ML estimates for real and hypothetical materials:

ML-r2SCAN with HSE06 band edges run on CdTe(110) covered by Hf2Cu (remark: this method failed a lab check) finished: n-type SBH = -0.1 eV